Surrogate-model predictions

P6_3/mmc Ti3Al (20-21)/F-43m CuI (110) junction by ML-estimated r2SCAN+rVV10 (remark: this method failed a lab check: work of separation) => W_sep 1.75 J/m2
I4/mmm WSi2(001) on Pm-3m YZn(100) by ML-estimated r2SCAN+rVV10 => W_sep 3.84 J/m2